Q: What does ML-r²SCAN+rVV10 give for La3GeBiS4 [R3c, #161] (at T = 300 K)?
A: The κL along c is 1.86 W/m-K.

Task: estimate the ML-r²SCAN+rVV10 result for γ-Sr2GeSe4 (at T = 300 K).
Answer: κL along c 0.69 W/m-K

Task: estimate the ML-r2SCAN meta-GGA result for Co3SbS4 [I-42m, #121] (at T = 300 K).
Answer: κL along c 5.4 W/m-K

Task: estimate the ML-r²SCAN+rVV10 result for Bi4Mn3Np2ZrRb6S17 [I-4, #82] (at T = 300 K).
Answer: κL along c 0.74 W/m-K